Throughout this document, values are a machine-learned model's estimates of what the named functional would produce, not calculations or measurements. Some random noise has been added.

Method: surrogate HSE06; property: trapping energy (energy released when the neutral cluster binds one more neutral interstitial); structure: a cluster of three Si substituted next to a vacancy in germanium after capturing the Cl interstitial; value: 2.82 eV.
Using surrogate HSE06, we find that the complex binding energy for neutral pair from neutral constituents (energy cost of separating the pair) for Hf_i-Br_Ge in germanium is 2.3 eV.
Note on Li on Si's site next to vanadium on Ge's site in zinc-blende SiGe (F-43m, an ordered alloy): binding energy (positive if they attract) (between neutral defects) with surrogate HSE06 is 2.9 eV.
Applied to an interstitial Pt atom attached to the Se2V complex in diamond cubic Si (Fd-3m), surrogate HSE06 gives the incremental binding energy (separate cluster and interstitial minus the combined complex, all neutral) as about 2.9 eV.
Within surrogate HSE06, the E_bind (neutral defects, energy released on pairing) for an interstitial Ni atom neighboring an interstitial Ag atom in Si comes to 0.7 eV.
The table lists the surrogate HSE06 pair binding energy (positive = bound) for neutral defects for the O-Ni pair (O$_\text{i}$–Ni$_\text{Si}$) in zinc-blende Si$_{0.5}$Ge$_{0.5}$ (ordered arrangement of the alloy atoms) as 0.2 eV.
In surrogate HSE06, the total binding energy associated with a single S3GeV defect in diamond cubic Si (Fd-3m) (remark: all defects neutral) is 8.5 eV.
For the pairing energy (positive = bound) for neutral pair from neutral constituents of the yttrium-lanthanum pair (Y_Si–La_Ge) in zincblende SiGe (chemically ordered alloy), surrogate HSE06 yields about 2.4 eV.
For reference, the surrogate HSE06 total binding energy (fully separated minus clustered, neutral charge states throughout) for the vacancy-centred Ge2CV cluster in diamond cubic elemental silicon (Fd-3m) is 1.5 eV.
Going by surrogate HSE06, the incremental interstitial binding energy for a vacancy whose nearest neighbours include one Te in diamond-cubic germanium (Fd-3m) with vanadium at an interstitial site attached (remark: all defects neutral) should be 2.5 eV.
The short answer is that the surrogate HSE06 neutral-interstitial binding energy for the vacancy-dopant cluster Be2V in diamond cubic elemental silicon with an interstitial Mn atom attached is 1.98 eV.
For interstitial Mo next to interstitial vanadium in diamond-cubic Ge (Fd-3m), surrogate HSE06 gives the pairing energy (positive = bound) for neutral defects as about 1.61 eV.
The surrogate HSE06 result for the binding energy (positive if they attract) (between neutral defects) of a Cd substitutional complexed with an In substitutional in diamond cubic Si (Fd-3m, no. 227) is 0.36 eV.
We report the surrogate HSE06 pairing energy (neutral defects, positive if bound) for a P–B defect pair (P_Si–B_i) in zinc-blende SiGe (modeled as an ordered alloy) as 1.5 eV.
With exchange and correlation described by surrogate HSE06, the binding energy E<sub>b</sub> (energy released on pairing) for neutral pair from neutral constituents for a B–Zr defect pair (B<sub>i</sub>–Zr<sub>i</sub>) in zinc-blende SiGe (F-43m, no. 216, alloy in an ordered configuration) is 2.3 eV.
Note that the surrogate HSE06 total binding energy (fully separated minus clustered, neutral charge states throughout) for the PCV complex in Si is 2.31 eV.
As for the dopant-decorated vacancy BiB3V in diamond cubic Si (Fd-3m), the full dissociation energy (cost of separating the cluster into a vacancy and individual dopants, all neutral) with surrogate HSE06 comes out at 4.14 eV.
Property: E_bind (> 0 is attractive) for neutral defects; system: a Ni_Si-V_Ge pair in zincblende SiGe (F-43m, No. 216, ordered alloy); surrogate HSE06 value: 1.6 eV.
